Surrogate-model predictions

bulk hexagonal BN, I_N-C_i pair
functional: ML-predicted HSE06
Fermi-level-dependent binding energy at the valence band's top: -1.58 eV

GaSb-I, Be on Ga's site next to Na on Ga's site
functional: estimated HSE06
binding energy (positive if they attract) (Be_Ga(-1) + Na_Ga(0) + h⁺ → Be_Ga–Na_Ga(0)): 0.3 eV